Approximate values from a learned model (not first-principles results):

With ML-r2SCAN+rVV10, we obtain for 1L-PdSe2 in contact with W (100) an unrelaxed separation energy per unit area of 5.86 J/m2.
Calculations on a pair of B_Re and Re_B antisite defects in DyReB4 [#55] (charge: 0) with ML-DFT-r2SCAN yield an energy cost of swapping two nearby atoms of 4.70 eV.
With ML-DFT-r2SCAN, we obtain for the (20-21) facet of ScRe3C2 [#187] a surface formation energy of 2.77 J/m2.
Calculations on amorphous P56La20As13Al11 oxide with ML-r2SCAN+rVV10 (remark: a learned potential made the glass) yield a formation energy E_f of -2.68 eV/atom.
With ML-RPBE, we obtain for the (101) facet of YCuSb2 [#129] an oxygen adsorption energy calculated with the RPBE functional of -0.76 eV.
Calculations on Ca2N on top of AlGaAs2 (001) with ML-r2SCAN with HSE06 band edges (remark: this method failed a lab check) yield a Schottky barrier to the conduction band of 0.75 eV.
With ML-DFT-r2SCAN, we obtain for Er on top of InGaAs2 (001) an interfacial energy σ of -3.52 J/m2.
With ML-r2SCAN+rVV10 with HSE06 band edges, we obtain for the SnO (001)–W (110) interface a Schottky barrier to the conduction band of -0.08 eV.
Calculations on the tetragonal PrOBr (001)/rhombohedral Ba2NF (10-14) interface, coincidence cell 3 with ML-r2SCAN+rVV10 (remark: this method failed a lab check) yield an ideal work of separation (W_sep) of 0.34 J/m2.
With ML-r2SCAN+rVV10 with HSE06 band edges, we obtain for a missing F atom (v_F) in NbOF3 [#14] (remark: further charges may be stable) a (+1/0) defect level above the top of the valence band of 4.73 eV.
With ML-DFT-r2SCAN, we obtain for Ba3Al3NbSi2O14 [#150] (remark: without LO-TO splitting) a highest-frequency Γ mode without LO–TO splitting of 1009 cm-1.
With ML-r2SCAN+rVV10, we obtain for monolayer WS2 on NiTe2 an unrelaxed separation energy per unit area of 0.29 J/m2.